Neural-network predictions for materials that may not exist (not calculations):

| Crystal | Method | Remark | Electron barrier height [eV] |
|---|---|---|---|
| ReB2 contact to InAlP2 (001) | ML-r²SCAN with HSE06 band edges | this method failed a lab check | 1.01 |
| TiIr contact to O-terminated diamond (110) | ML-r²SCAN with HSE06 band edges | this method failed a lab check | 3.33 |
| V3Rh on 4H-SiC(000-1) | ML-r²SCAN with HSE06 band edges | this method failed a lab check | 1.40 |
| AuCu on O-terminated diamond(111) | ML-r²SCAN with HSE06 band edges | this method failed a lab check | 3.82 |
| AuIn2 contact to ZnO (000-1) | ML-r²SCAN with HSE06 band edges | this method failed a lab check | 0.43 |
| NbGa3 contact to GaAs (100) | ML-r²SCAN with HSE06 band edges | this method failed a lab check | 0.56 |
| HfZn2 contact to 4H-SiC (000-1) | ML-r²SCAN with HSE06 band edges | this method failed a lab check | 1.53 |
| Hf5Si3 contact to Si (111), with interfacial Sr | ML-r²SCAN with HSE06 band edges | this method failed a lab check | 0.40 |